Learned estimates of DFT results for known or invented materials (not simulated directly)

## HfZn$_{16}$Cd$_{15}$GeTe$_{31}$ (space group Cm, No. 8)
ML-r²SCAN results
rigidity modulus: 17 GPa

## Sm$_{2}$Cr$_{6}$Ge$_{3}$Mo$_{3}$Rh$_{6}$ (space group Amm2, No. 38)
ML-r²SCAN results
rigidity modulus: 77 GPa

## Al$_{2}$Ni$_{2}$ScSi (space group P321, No. 150)
ML-r²SCAN results
rigidity modulus: 77 GPa

## AgPTe (space group Pnma)
ML-r²SCAN results
rigidity modulus: 13 GPa

## PtRu$_{7}$O$_{16}$ (space group Immm, No. 71)
ML-r²SCAN results
rigidity modulus: 105 GPa

## Mg$_{2}$Sc$_{2}$Y (space group P4/n, No. 85)
ML-r²SCAN results
rigidity modulus: 24 GPa

## Pb4W5N4 (space group P1)
ML-r²SCAN results
rigidity modulus: 32 GPa

## FeCaAs$_{2}$PH$_{2}$ (space group I4mm, No. 107)
ML-r²SCAN results
rigidity modulus: 33 GPa

## Ru$_{2}$KP$_{4}$ (space group I4/mmm, No. 139)
ML-r²SCAN results
rigidity modulus: 59 GPa

## NdSi3O (space group P-3m1)
ML-r²SCAN+rVV10 results
rigidity modulus: 65 GPa

## Cd$_{2}$Ag$_{2}$Mg (space group C2/m, No. 12)
ML-r²SCAN results
rigidity modulus: 25 GPa

## Y4Mg3Ga (space group P4/mmm)
ML-r²SCAN results
rigidity modulus: 29 GPa